Values estimated by a neural network for possibly hypothetical materials

ML-r2SCAN meta-GGA gives Ta4Bi (space group C2/m) a cohesive energy with SOC of 6.29 eV per atom.
ML-r2SCAN+rVV10 predicts that As$_2$XeF$_{14}$ (space group P-1) has a cohesive energy with SOC of 2.90 eV per atom.
ML-r2SCAN meta-GGA predicts that Ba$_2$ThMgBe$_2$Cu$_2$ (space group P-6m2) has a cohesive energy with SOC of 3.23 eV per atom.
ML-r2SCAN meta-GGA predicts that Mg2NiZn6 (space group P-3m1) has a cohesive energy with SOC of 1.99 eV per atom.
ML-r2SCAN meta-GGA gives TlZn$_2$AuO$_4$ (space group R-3m) a cohesive energy with SOC of 3.42 eV per atom.
ML-r2SCAN+rVV10 gives ordered Ba$_4$Se$_{1.5}$S$_{1.5}$ (space group P6$_3$/mmc) a cohesive energy with SOC of 4.54 eV per atom.
ML-r2SCAN meta-GGA gives HfSc$_6$Zn$_2$Ni$_3$Pt$_2$ (space group C2/m) a cohesive energy with SOC of 4.71 eV per atom.
ML-r2SCAN+rVV10 predicts that La$_3$AlSe$_2$ (space group Immm) has a cohesive energy with SOC of 5.18 eV per atom.
ML-r2SCAN meta-GGA gives Rb5Ba9Sr6Pt40 (space group C222) a cohesive energy with SOC of 4.67 eV per atom.
ML-r2SCAN+rVV10 gives ZnSb$_2$H$_4$F$_{16}$ (space group P-1) a cohesive energy with SOC of 3.56 eV per atom.
ML-r2SCAN meta-GGA predicts that Ni8YSn2 (space group I4/mmm) has a cohesive energy with SOC of 4.43 eV per atom.
ML-r2SCAN meta-GGA predicts that Mg8AlCdPd6Pb2 (space group I4/mmm) has a cohesive energy with SOC of 3.11 eV per atom.
ML-r2SCAN+rVV10 gives LiGeRuBr$_6$ (space group P312) a cohesive energy with SOC of 2.92 eV per atom.
ML-r2SCAN meta-GGA gives YZnPt4 (space group F-43m) a cohesive energy with SOC of 5.16 eV per atom.
ML-r2SCAN+rVV10 predicts that Mg3CdCl8 (space group R-3m) has a cohesive energy with SOC of 3.43 eV per atom.
ML-r2SCAN+rVV10 predicts that Na(NH$_3$)I (space group P2$_1$/m) has a cohesive energy with SOC of 3.04 eV per atom.
ML-r2SCAN meta-GGA predicts that La2Pd5Al3 (space group P-31m) has a cohesive energy with SOC of 4.75 eV per atom.
ML-r2SCAN meta-GGA predicts that RaPdCl$_6$ (space group R-3m) has a cohesive energy with SOC of 3.08 eV per atom.
ML-r2SCAN+rVV10 gives P2MoF14 (space group P-1) a cohesive energy with SOC of 4.26 eV per atom.
ML-r2SCAN+rVV10 predicts that Li$_2$Sc$_2$Sn$_6$PoSe$_{11}$ (space group Pmm2) has a cohesive energy with SOC of 3.70 eV per atom.
ML-r2SCAN meta-GGA gives Hf$_2$IrAl$_3$ (space group P6$_3$/mmc) a cohesive energy with SOC of 5.67 eV per atom.
ML-r2SCAN+rVV10 gives Ba$_2$CaPd$_3$Sn$_4$ (space group P-4m2) a cohesive energy with SOC of 4.00 eV per atom.
ML-r2SCAN+rVV10 gives Sc$_6$Sb$_5$S (space group C2/m) a cohesive energy with SOC of 4.76 eV per atom.
ML-r2SCAN+rVV10 gives Tl$_6$SeCl$_4$ (space group P4/mnc) a cohesive energy with SOC of 2.61 eV per atom.